# Machine-learning estimates for known or invented materials (not first-principles results)

YIr3Si2 (P6/mmm, no. 191) | ML-r²SCAN (remark: without LO-TO splitting) | highest Γ-point phonon frequency 469 1/cm
Na3NbSe4 (P-421c) | ML-r2SCAN+rVV10 (remark: without LO-TO splitting) | highest Γ-point phonon frequency 311 1/cm
K2PbIn2O6 (C2/m, no. 12) | ML-r²SCAN (remark: without LO-TO splitting) | highest Γ-point phonon frequency 513 1/cm
Na3Nb12O31 (Pm, no. 6) | ML-r²SCAN (remark: without LO-TO splitting) | highest Γ-point phonon frequency 963 1/cm